Approximate values from a learned model for known or invented materials

Q: What does ML-r²SCAN give for Mn3Co2Ge5 (space group P6/mmm, no. 191)?
A: The bulk modulus is 119 GPa.